Estimates, from a fitted model

# ML-estimated melting point [K]; ML-estimated room-temperature thermal conductivity [W/(m K)]; ML-estimated bulk modulus B [GPa]; ML-estimated formation enthalpy [eV/at.]
CCl₂: 283, 3.67, 8, -0.19
BeNaCl₃: 576, 1.41, 17, -1.89
RbAlCoF6: 1164, 2.26, 58, -3.21
CuTl2O4: 1127, 2.66, 130, -0.79
CaAl₂Ti₂O₈: 1805, 2.57, 100, -3.38
RbBaF3: 1299, 1.89, 38, -3.64
Ba₄TiO₆: 1936, 1.12, 77, -3.16
Gd₂₆Os₈Sn₉: 1580, 2.35, 67, -0.59